Estimates, from a fitted model

Columns: ML-estimated band-gap energy [eV]; ML-estimated average atomic volume [Å³]
InCdRbSe$_3$ (P2$_1$/c) | 2.2 31.2
In$_{0.3}$Al$_{0.43}$As$_{0.57}$P$_{0.7}$ | 1.1 20.9
NbMnO$_3$ | 2.3 11.47
Gd$_2$O$_{2.6}$S$_{0.4}$ | 4.8 15.79
BaZn0.2Cu1.8Si2O7 | 2.8 13.11
LiC10.8Si1.2 | 1.9 9.56
HgBaSiSe$_4$ | 2.7 28.9
InCs$_3$As$_2$ | 1.1 41.0